# Surrogate-model predictions for real and hypothetical materials (not first-principles results)

ML-r2SCAN+rVV10 predicts that ZnO(11$\bar{2}$0) with a RbLuSe$_{2}$(0001) overlayer (remark: this method failed a lab check) has a work of separation W$_{sep}$ of 0.4 J m-2.
ML-r2SCAN+rVV10 predicts that AgCl(110) with a Cu$_{2}$GeTe$_{3}$(010) overlayer (remark: this method failed a lab check) has a work of separation W$_{sep}$ of 0.6 J m-2.
ML-r2SCAN+rVV10 predicts that CuGaS$_{2}$(101) with a hexagonal BN(0001) overlayer, coincidence cell 2 (remark: this method failed a lab check) has a work of separation W$_{sep}$ of 0.2 J m-2.
ML-r2SCAN+rVV10 gives CaS(100) with a cubic ZnS(111)A overlayer (remark: this method failed a lab check) a work of separation W$_{sep}$ of 0.8 J m-2.
ML-r2SCAN+rVV10 gives TaO$_{2}$(100) with a PrOI(001) overlayer (remark: this method failed a lab check) a work of separation W$_{sep}$ of 0.2 J m-2.
ML-r2SCAN+rVV10 gives Ag$_{2}$ZnSnS$_{4}$(110) with a Tc(10$\bar{1}$0) overlayer (remark: this method failed a lab check) a work of separation W$_{sep}$ of 2.7 J m-2.
ML-r2SCAN+rVV10 predicts that MnPt(110) with a TaN(10$\bar{1}$0) [P$\bar{6}$2m] overlayer (remark: this method failed a lab check) has a work of separation W$_{sep}$ of 3.7 J m-2.
ML-r2SCAN+rVV10 gives I4/mmm NbPd3(112) on R-3 MgPdF6(0001) (remark: this method failed a lab check) a work of separation W$_{sep}$ of 3.8 J m-2.
ML-r2SCAN+rVV10 predicts that PtIn$_{2}$(111) with a Cu$_{2}$SnTe$_{3}$(101) overlayer (remark: this method failed a lab check) has a work of separation W$_{sep}$ of 1.1 J m-2.
ML-r2SCAN+rVV10 predicts that SiGe(110) with a LuPd(100) overlayer (remark: this method failed a lab check) has a work of separation W$_{sep}$ of 3.0 J m-2.
ML-r2SCAN+rVV10 predicts that Fe$_{2}$B(001) with a PtSe$_{2}$(0001) overlayer (remark: this method failed a lab check) has a work of separation W$_{sep}$ of 1.6 J m-2.
ML-r2SCAN+rVV10 gives Ti$_{3}$AlC$_{2}$(0001) with a LaNi$_{2}$(111) overlayer (remark: this method failed a lab check) a work of separation W$_{sep}$ of 3.0 J m-2.